Properties predicted by machine learning for materials that may not exist:

Compound, Method, Remark, Result
platinum in tungsten at 400 K, ML-DFT (r2SCAN), -, grain boundary segregation free energy -1.7 eV
NbS2/monolayer MoSe2, ML-r2SCAN+rVV10, -, rigid work of separation 0.4 J/m2
"amorphous indium-germanium-tellurium (20 at.% In, 36 at.% Ge and 44 at.% Te)", ML-r2SCAN with HSE06's shift, a learned potential made the glass; this method failed a lab check, predicted Eg (Tauc) 0.3 eV
monolayer WSe2 channel with an amorphous NbTaO5 dielectric, ML-r2SCAN with hybrid band edges, a learned potential made the glass; this method failed a lab check, "conduction band offset (CBO, NbTaO5 relative to WSe2) -0.2 eV"